Machine-learning estimates, not calculations

crystal  space group  case  theory  result
wurtzite GaN  P63mc  nearest-neighbour configuration of the Ag_Ga substitutional defect and substitutional In on the Ga site  ML-HSE06  charge-neutral pair binding energy 0.02 eV
Hf0.5Zr0.5O2 in hafnia's polar orthorhombic form, with Hf and Zr in alternate (001) planes  -  Be_Zr substitution next to an extra, interstitial Be atom  surrogate HSE06  association energy for Be_Zr(+1) + Be_i(+2) → Be_Zr–Be_i(+3) 0.93 eV
polar orthorhombic HfO2  -  Re replacing a Hf atom paired with Si in place of one Hf atom  estimated HSE06  complex binding energy for total charge -5 -0.45 eV
zinc-blende InP  -  single O atom replacing P and a single Hf atom replacing In side by side  surrogate HSE06  equilibrium binding energy at the valence band's top -0.11 eV
monoclinic ZrO2  -  Sn on Zr's site next to Ti on Zr's site  surrogate HSE06  pair binding energy at total charge +1 0.17 eV
β-Si3N4  -  As_Si-Be_i pair  estimated HSE06  association energy for As_Si(+1) + Be_i(+2) → As_Si–Be_i(+3) -1.45 eV
diamond-cubic Ge  Fd-3m  Zn on the Ge sublattice and a single Zn atom replacing Ge side by side  ML-HSE06  energy lowering upon pairing, Zn_Ge(-2) + Zn_Ge(-2) → Zn_Ge–Zn_Ge(-4) -1.45 eV
crystalline InGaZnO4, with Ga and Zn ordered in rows  -  one Ta atom in place of a host In atom as a nearest neighbour of the B_In substitutional defect  ML-estimated HSE06  charge-conserving binding energy for B_In(0) + Ta_In(+2) → B_In–Ta_In(+2) 0.36 eV